Estimates, from a fitted model

compound | ML-estimated fundamental gap [electron volts]
Er<sub>0.1</sub>GeIn<sub>1.9</sub>Na<sub>2</sub>Se<sub>6</sub>: 2.5
Te<sub>0.7</sub>Se<sub>0.3</sub>: 0.71
KBa<sub>0.05</sub>Sr<sub>0.95</sub>CO<sub>3</sub>F: 6.4
Zr<sub>2</sub>Ba<sub>2</sub>Ge<sub>3</sub>Te<sub>8</sub>S<sub>4</sub>: 0.9
H<sub>11</sub>Si<sub>0.15</sub>C<sub>13</sub>ClN<sub>0.85</sub>: 2.1
Al<sub>0.9</sub>Ga<sub>0.1</sub>As (#216): 2.2
Cu<sub>1.79</sub>Ag<sub>0.21</sub>ZnSnS<sub>4</sub> (#82): 1.5
YFe0.9Al0.1AsO: 0.27
SrTe<sub>2</sub>Mn (#216): 1.7
Cd<sub>0.2</sub>Ga<sub>0.8</sub>Sb<sub>0.25</sub>Te<sub>0.75</sub>: 1.0
SmKSe<sub>2</sub>: 3.0
AgNa<sub>3</sub>Ge<sub>3</sub>Se<sub>8</sub> (#125): 2.1
ZnSe0.95O0.05: 2.5
BaInBS4: 3.3
SnCu<sub>2</sub>K<sub>6</sub>Cl<sub>14</sub>: 2.2
AgCoO1.758S0.3: 1.6